Learned estimates of DFT results for materials that may not exist (not first-principles results):

We ran ML-HSE06 on P vacancy in CdBSeP [Cc] (remark: further charges may be stable) and found that its transition level above valence band (0/-1) is 1.21 eV.